Machine-learning estimates for known or invented materials (not simulated directly).

orthorhombic SrMgIn₈Te₁₄ in No. 31
functional: ML-r²SCAN+rVV10 shifted to the HSE06 gap
estimated absorption threshold measured from the band-gap energy: 0.158 eV

rhombohedral NaCaBiWO₆ in No. 146
functional: ML-r²SCAN shifted to the HSE06 gap
estimated absorption threshold measured from the band-gap energy: 0.179 eV

C15H18Cl2O in C2
functional: ML-r²SCAN+rVV10 shifted to the HSE06 gap
estimated absorption threshold measured from the band-gap energy: 0.058 eV

rhombohedral LiPaCS in No. 166
functional: ML-r²SCAN shifted to the HSE06 gap
estimated absorption threshold measured from the band-gap energy: 0.380 eV

Zr3GeO8 in I-42m
functional: ML-r²SCAN shifted to the HSE06 gap
estimated absorption threshold measured from the band-gap energy: 0.247 eV

monoclinic Y₂SnSe₄ in No. 12
functional: ML-r²SCAN+rVV10 shifted to the HSE06 gap
estimated absorption threshold measured from the band-gap energy: 0.607 eV

monoclinic Cr₃VF₆ in No. 12
functional: ML-r²SCAN+U shifted to the HSE06 gap
estimated absorption threshold measured from the band-gap energy: 0.132 eV

tetragonal NbVO₅ in No. 85
functional: ML-r²SCAN shifted to the HSE06 gap
estimated absorption threshold measured from the band-gap energy: 0.451 eV

C11H9F3Mn2O3 in P-1
functional: ML-r²SCAN+rVV10 shifted to the HSE06 gap
estimated absorption threshold measured from the band-gap energy: 0.073 eV

monoclinic MnHfO₄ in No. 13
functional: ML-r²SCAN+U shifted to the HSE06 gap
estimated absorption threshold measured from the band-gap energy: 0.171 eV

orthorhombic Sr₃TaP₃O in No. 62
functional: ML-r²SCAN+rVV10 shifted to the HSE06 gap
estimated absorption threshold measured from the band-gap energy: 0.176 eV

trigonal Cu₄FeAl₃O₈ in No. 164
functional: ML-r²SCAN+rVV10 shifted to the HSE06 gap
estimated absorption threshold measured from the band-gap energy: 0.078 eV

monoclinic PbZnNiO₄ in No. 14
functional: ML-r²SCAN+U shifted to the HSE06 gap
estimated absorption threshold measured from the band-gap energy: 0.713 eV

tetragonal Fr₂(SH)F in No. 129
functional: ML-r²SCAN+rVV10 shifted to the HSE06 gap
estimated absorption threshold measured from the band-gap energy: 0.172 eV

orthorhombic CaK₂O₄ in No. 70
functional: ML-r²SCAN+U shifted to the HSE06 gap
estimated absorption threshold measured from the band-gap energy: 0.420 eV

triclinic C₁₂H₁₀Cl₂HgN₂ in No. 2
functional: ML-r²SCAN+rVV10 shifted to the HSE06 gap
estimated absorption threshold measured from the band-gap energy: 0.109 eV

monoclinic SrMgSiO₆ in No. 5
functional: ML-r²SCAN shifted to the HSE06 gap
estimated absorption threshold measured from the band-gap energy: 0.178 eV

Mn3Si3Br16 in Pmmn
functional: ML-r²SCAN+rVV10 shifted to the HSE06 gap
estimated absorption threshold measured from the band-gap energy: 0.242 eV

triclinic Pb₁₂H₈Cu₃I₁₄O₆ in No. 2
functional: ML-r²SCAN+rVV10 shifted to the HSE06 gap
estimated absorption threshold measured from the band-gap energy: 0.312 eV

monoclinic LaAl₂PBr₆ in No. 13
functional: ML-r²SCAN+rVV10 shifted to the HSE06 gap
estimated absorption threshold measured from the band-gap energy: 0.076 eV

tetragonal Mg₄SiP₄ in No. 137
functional: ML-r²SCAN+rVV10 shifted to the HSE06 gap
estimated absorption threshold measured from the band-gap energy: 0.957 eV

monoclinic CsGeTe₃ in No. 9
functional: ML-r²SCAN+rVV10 shifted to the HSE06 gap
estimated absorption threshold measured from the band-gap energy: 0.119 eV

tetragonal NaPb₂Br₅ in No. 140
functional: ML-r²SCAN+rVV10 shifted to the HSE06 gap
estimated absorption threshold measured from the band-gap energy: 0.297 eV

tetragonal K₃ZnCl₅ in No. 140
functional: ML-r²SCAN shifted to the HSE06 gap
estimated absorption threshold measured from the band-gap energy: 0.098 eV